Learned estimates of DFT results for known or invented materials.

| crystal | symmetry | case | theory | total energy change on exchanging the positions of two nearby atoms [eV] |
|---|---|---|---|---|
| ZnGe2P2 | F222 | interchange of one Zn atom and one Ge atom, charge: 0 | ML-r2SCAN+rVV10 | 0.78 |
| Sc2AlSi | Amm2 | Sc and Al on each other's sites, charge: 0 | ML-r2SCAN meta-GGA | 2.32 |
| Ga4Ge3SiO8N4 | P2 | Si and N on each other's sites, charge: 0 | ML-r2SCAN meta-GGA | 8.51 |
| CaMnHf2Se6 | C2/m | interchange of one Ca atom and one Mn atom, charge: 0 | ML-r2SCAN+rVV10 | 0.25 |
| La5Be3 | I4/mcm | interchange of one Be atom and one La atom, charge: 0 | ML-r2SCAN meta-GGA | 1.67 |
| Ca3PtCoO6 | C2/c | interchange of one Ca atom and one Pt atom, charge: 0 | ML-r2SCAN+U | 3.08 |
| BaBi2 | P63/mmc | interchange of one Ba atom and one Bi atom, charge: 0 | ML-r2SCAN meta-GGA | 2.26 |
| RbCuCoO2 | Fmmm | interchange of one Co atom and one Cu atom, charge: 0 | ML-r2SCAN+U | 0.95 |